Output of a DFT surrogate for materials that may not exist:

When HfFeCo2MoW7 (space group Cmm2) is calculated with ML-DFT (r2SCAN), the interband ε2 (3 eV) is 23.
When Ti2GaAl4Ge (space group Cmmm) is calculated with ML-DFT (r2SCAN), the interband ε2 (3 eV) is 22.
When Mg17Cd12 (space group I-43m) is calculated with ML-DFT (r2SCAN), the interband ε2 (3 eV) is 5.4.
When U4SiC2P (space group P-6m2) is calculated with ML-DFT (r2SCAN), the interband ε2 (3 eV) is 16.
When Sc3CrC3 (space group Cmcm) is calculated with ML-DFT (r2SCAN), the interband ε2 (3 eV) is 10.
When Ti5Pt2C3 (space group R-3m) is calculated with ML-DFT (r2SCAN), the interband ε2 (3 eV) is 16.
We ran ML-DFT (r2SCAN) on Cu2Ge2SbSe4 (space group C2/m) and found that its interband ε2 (3 eV) is 17.
When RuPd3Pt4 (space group I4/mmm) is calculated with ML-DFT (r2SCAN), the interband ε2 (3 eV) is 13.